Estimates, from a fitted model

# ML-estimated volume per atom [Å³]
CsNpCl5 is 31
cesium thorium vanadium oxide (Cs2ThV2O8) is 18.8
Np2Si4Pt3 is 17.3
Np0.04U0.96Pb3O6 is 17.5
U-Sc-Pd compound U0.3Sc0.7Pd2 is 17.0
PoGe is 29
orthorhombic uranium manganese silicide (U3Mn2Si7) (Cmmm) is 16.5
potassium uranium palladium selenide (K2UPd3Se6) is 26
BaSe5Th2 is 28
uranium palladium telluride (UPdTe3) is 27
Sr2Na2US4O2 is 22
Ce-Th-Al compound Ce2ThAl is 29
potassium thorium iron oxide (K2Th3Fe7O38) is 16.8
LiThB5O12F is 11.6
Zn2NdPaO6 is 12.8
potassium uranium silver sulfide (K2UAg2S4) is 25